Tl2NpO4 in I4/mmm
functional: ML-DFT (r2SCAN)
r2SCAN electronic dielectric constant: 5.47

Sr2PbSb2Si3O12 in P-1
functional: ML-DFT (r2SCAN)
high-frequency dielectric constant: 3.53

GeSiF6 in Fmmm
functional: ML-r2SCAN and r2SCAN+rVV10
high-frequency dielectric constant: 2.37

Zn3BeSe4 in I-42m
functional: ML-DFT (r2SCAN)
high-frequency dielectric constant: 6.22

SrZn(SO3)2 in P2_1/c
functional: ML-DFT (r2SCAN)
r2SCAN electronic dielectric constant: 2.77

Cr3RhS6 in P2_1/c
functional: ML-r2SCAN and r2SCAN+rVV10
high-frequency dielectric constant: 14.6

Cs2RbBi in P6_3/mmc
functional: ML-DFT (r2SCAN)
r2SCAN electronic dielectric constant: 7.23

Be7SnHg3BrCl17 in P-1
functional: ML-DFT (r2SCAN)
r2SCAN electronic dielectric constant: 3.08